ML-r²SCAN+rVV10 gives melt-quenched amorphous Hf–Al–O–N (20.7 at.% Hf, 17.6 at.% Al, 49.3 at.% O and 12.3 at.% N) (remark: a learned potential made the glass) an energy of formation ΔE$_{f}$ of -3.1 eV atom⁻¹.

ML-HSE06 + SOC gives a Ga$_{0.3125}$In$_{0.6875}$As/Ga$_{0.875}$Al$_{0.125}$Sb heterostructure, strained to AlSb (001) (remark: this method failed a lab check) a valence band discontinuity ΔE$_{v}$ (positive if higher in In$_{0.6875}$Ga$_{0.3125}$As) of -0.4 eV.

ML-DFT (r2SCAN) predicts that the Yb-Sc-Ag compound Yb$_{4}$ScAg$_{3}$ (Amm2) has an incompressibility of 44 GPa.

ML-RPBE gives a (001) slab of Ba-Cu-Zn compound BaCu$_{2}$Zn$_{5}$ (Immm) an energy of hydrogen adsorption with the revised Perdew–Burke–Ernzerhof (RPBE) functional of 0.0 eV.

ML-r²SCAN, from the Fermi surface gives Er4Ti3TlBSe9 (P-3m1) a ⟨ħω_p⟩ of 1.2 eV.

ML-r²SCAN+rVV10 gives a neutral hydrogen-site vacancy in C$_{2}$H$_{6}$BaSb$_{8}$O$_{4}$ (P$\bar{1}$) (H-rich) a formation energy of 1.4 eV.

ML-DFT (r2SCAN) predicts that a neutral nitrogen-site vacancy in La$_{3}$SbN$_{2}$ (P2$_{1}$/m) (N-rich) has a formation energy of 2.9 eV.

ML-r²SCAN+rVV10 predicts that melt-quenched amorphous Si$_{23.7}$Al$_{9.3}$Ca$_{2.9}$O$_{64.2}$ (remark: a learned potential made the glass) has an energy of formation ΔE$_{f}$ of -3.1 eV atom⁻¹.

ML-DFT (r2SCAN) predicts that melt-quenched amorphous Si–Y–Hf–O–N (26.1 at.% Si, 7.8 at.% Y, 3.4 at.% Hf, 47.1 at.% O and 15.7 at.% N) (remark: a learned potential made the glass) has a static k value of 9.

ML-HSE06 + SOC gives a Ga$_{0.375}$In$_{0.625}$Sb/AlSb heterostructure, strained to In$_{0.6875}$Ga$_{0.3125}$Sb (001) (remark: this method failed a lab check) a conduction band discontinuity ΔE$_{c}$ (positive if higher in AlSb) of 0.7 eV.

ML-r²SCAN+U gives Ca4CoO5 (P-1) a valence-band hole effective mass of 10 m_0.

ML-r²SCAN+rVV10 gives melt-quenched amorphous P$_{15.8}$B$_{9.4}$Si$_{7.1}$O$_{67.7}$ (remark: a learned potential made the glass) a Young's modulus E of 51 GPa.

ML-r²SCAN+rVV10 gives C17H16O2 (P21) a valence-band hole effective mass of 10 m_0.

an ML model of a dielectric-dependent hybrid + SOC predicts that an Ag$_{0.5}$K$_{0.5}$TaO$_{3}$/LaScO$_{3}$ heterostructure, strained to K$_{0.5}$Ag$_{0.5}$TaO$_{3}$ (001) (remark: this method failed a lab check) has a conduction band discontinuity ΔE$_{c}$ (positive if higher in LaScO$_{3}$) of 2.5 eV.

ML-r²SCAN+rVV10 gives ML Bi$_{2}$Te$_{3}$ contacted by HfSiS an unrelaxed work of separation W$_{sep}$ of 0.3 J m⁻².

an ML model of the study of a defect (r²SCAN, against HSE06's band edges) predicts that interstitial H in AlSiAsO6 (P42nm) (remark: further charges may be stable) has a defect formation energy (DFE) with E$_{F}$ at the center of the band gap, under defect-favoring growth conditions of 1.4 eV.